Machine-learning estimates, not calculations

| crystal | theory | work of separation [J/m^2] |
|---|---|---|
| I-42d CuGaSe2(110) on Fm-3m K2Se(110) | estimated r2SCAN+rVV10 | 0.65 |